Sc2WO5 [P63/mmc, hexagonal]; ML-r2SCAN meta-GGA; predicted bandgap 0.2 eV